Compound, Theory, Remark, Electron barrier [eV]
trigonal ZrTe₂(0001) on orthorhombic GeS(100), ML-r²SCAN+rVV10 with HSE06 band edges, this method failed a lab check, 1.4
monoclinic CuAl(101̄) on cubic GaN(110), ML-r²SCAN+rVV10 with HSE06 band edges, this method failed a lab check, 0.8
cubic K(110) on orthorhombic BaSiN₂(010), ML-r²SCAN+rVV10 with HSE06 band edges, this method failed a lab check, 2.2
P63/mmc Pt2Si3(10-10) on F-43m ZnSe(111)A, ML-r²SCAN+rVV10 with HSE06 band edges, this method failed a lab check, 1.0
Pm-3m SmRh(111) on R-3 Y6WO12(10-11), ML-r²SCAN+rVV10 with HSE06 band edges, this method failed a lab check; 4f levels left out, 0.4
orthorhombic ZrGe(110) on tetragonal Mg₂NF(001), ML-r²SCAN+rVV10 with HSE06 band edges, this method failed a lab check, 1.3
cubic LiTl(100) on orthorhombic Bi₂SiO₅(110), ML-r²SCAN+rVV10 with HSE06 band edges, this method failed a lab check, 0.4
rhombohedral MoB₂(011̄2) on hexagonal BN(0001), ML-r²SCAN+rVV10 with HSE06 band edges, this method failed a lab check, 2.6
I41/amd MoB(001) on P63/mmc BaNiO3(11-20), ML-r²SCAN+rVV10 with HSE06 band edges, this method failed a lab check, 0.5
orthorhombic Zr₂Se(010) on tetragonal InGaSb₂(100) [zincblende (110)], ML-r²SCAN+rVV10 with HSE06 band edges, this method failed a lab check, 0.0
P4/mmm MnGa(001) on Pnma LaYO3(100), ML-r²SCAN+rVV10 with HSE06 band edges, this method failed a lab check, 2.2
tetragonal Sn(110) on trigonal Mg₄Nb₂O₉(0001), ML-r²SCAN+rVV10 with HSE06 band edges, this method failed a lab check, 2.3
Cmcm Pd3Te2(010) on I-42d CdGeAs2(110), ML-r²SCAN+rVV10 with HSE06 band edges, this method failed a lab check, 0.1
cubic Nb₃Te(110) on orthorhombic CaTiO₃(001), ML-r²SCAN+rVV10 with HSE06 band edges, this method failed a lab check, 0.2
orthorhombic NiSb₂(010) on rhombohedral IrF₃(011̄2), ML-r²SCAN+rVV10 with HSE06 band edges, this method failed a lab check, 2.3
TaN(101̄0) [P6̄m2] on orthorhombic Ba₃P₄(010), ML-r²SCAN+rVV10 with HSE06 band edges, this method failed a lab check, 0.7